Estimates, from a fitted model

# ML-estimated ionization energy [electron-volts]; ML-estimated formation enthalpy [eV/atom]; ML-estimated bulk modulus [GPa]
Rb21DyNb3As13 is 2.36 -0.62 18
Sr0.8Eu0.2Zn2Sb2 is 4.14 -0.58 45
Mn9CoSe3O13 is 5.08 -1.67 110
Al0.71Ga0.29P is 6.22 -0.71 90
CaSr8Sn3P10 is 3.86 -1.04 50
ZrH6CNCl3 is 7.41 -0.86 15
Ba3Mn3Pb3N13 is 4.41 -0.15 51
Rb0.1K0.9Cl is 7.91 -2.26 18
ZrS1.19Se0.81 is 6.59 -1.67 37
InP0.38Sb0.62 is 5.05 -0.21 56
Bi2P6Pb9S27 is 6.08 -0.47 32
BaCsSF is 4.19 -2.68 32
SrZrPbS4 is 5.73 -1.63 56
ordered AlP0.5Sb0.5 is 5.75 -0.49 73
InH5CN2Cl3 is 7.23 -0.57 13
BaHfP2 (P4/nmm) is 3.63 -1.29 64
Li0.17SnCu1.83S3 is 5.46 -0.48 64
Sn3P4 is 5.11 -0.15 47
NF3 is 11.66 -0.56 3.8
Tl2Hg2PtBr4Cl6 is 7.31 -0.77 19
Ag0.05Na0.95Br (Fm-3m) is 6.60 -1.79 20
TiMnZnRh2O7 is 5.38 -1.89 190
BeSiP2 is 6.04 -0.50 100
N2Sn1.5Zn0.5 is 5.16 -0.02 130